Mn2CoGa (F-43m), (100) surface by ML-RPBE => adsorption energy of Cl by RPBE -1.6 eV
LiScZn$_{2}$S$_{4}$ (P-3m1, No. 164), (0001) face by ML-r2SCAN+rVV10 => surface energy 0.6 J/m²
Zn4P6N12S (I-43m) by ML-r2SCAN meta-GGA => electronic permittivity 4.2
HfCo$_{4}$Ge$_{3}$ (P4/mmm, No. 123) by ML-r2SCAN meta-GGA => predicted band gap 0.0 eV
monolayer GeS on Ni(100) by ML-r2SCAN+rVV10 => unrelaxed work of separation 3.5 J/m²
Er2Co2Sn (Cmmm) by ML-r2SCAN meta-GGA => formation energy -0.4 eV per atom
Lu11S15N (P1), neutral N vacancy, N-rich by ML-r2SCAN meta-GGA => formation energy 4.1 eV
Mg2RhZrO6 (P21/c) by ML-r2SCAN meta-GGA (remark: without LO-TO splitting) => highest zone-center phonon 740 cm⁻¹